Please note that all values here are machine-learned estimates of the indicated method's results, not actual calculations or measurements. Some random noise has been added.

Estimated r2SCAN puts the dopant segregation energy (positive if the dopant prefers the semiconductor interior to every interface site) for a substitutional Be atom at the buried interface of NbGe2-covered Si(110) (remark: an idealized interface) at -1.6 eV.
The short answer is that the estimated HSE06 neutral-state binding energy for a pair of adjacent defects in zinc-blende AlAs comprising one O atom in an interstitial position and vanadium at a site normally held by Al is about 2.59 eV.
Note on the Cu(111)/NiGe(011) (MnP structure) junction incorporating 2.8e14 O atoms per square centimetre (remark: this method has passed no lab check, and failed one on pairs that react): work of separation (relaxed separated slabs minus the joined interface, per unit area, with the impurity on its preferred side) with estimated r2SCAN+rVV10 is about 2.3 J/m2.
For Sn(100) deposited over an amount of S equivalent to 0.81 ML on FeB-type TiSi(210) (remark: this method has passed no lab check, and failed one on pairs that react), we find the estimated r2SCAN+rVV10 relaxed adhesion energy (work per area to split the interface, minimized over which surface keeps the impurity) to be 0.73 J/m².
[estimated r2SCAN] The interface segregation energy (lowest-energy interface site minus semiconductor bulk site) for the YGe (CrB type)/Si(001) heterointerface hosting an interstitial Mn atom (remark: an idealized interface) is -2.5 eV.
